Estimates, from a fitted model

Columns: ML-estimated Young modulus [gigapascals]; ML-estimated thermal conductivity [W/(m K)]; ML-estimated enthalpy of formation ΔH_f [eV/atom]; ML-estimated Debye temperature [kelvins]
Y₄C₃ | 89 4.17 -0.53 330
Al0.06Ni0.94 | 213 81 -0.10 460
Ta0.99C0.01N0.99 | 504 80 -1.20 480
AlF₁₂ | 17.2 2.26 -1.17 230
MoC | 546 130 -0.19 760
Ca₀.₉₅Pb₀.₀₅O | 176 8.3 -3.17 580
HfTaSi₂ | 265 19.3 -0.72 370